Task: estimate the ML-r²SCAN result for Co8Sn6Te2CN4 (space group Aea2).
Answer: shear modulus μ 42.6 GPa

Q: What does ML-r²SCAN+rVV10 give for Sc$_{3}$Si$_{4}$Bi$_{3}$ (space group C2/m)?
A: The shear modulus μ is 27.5 GPa.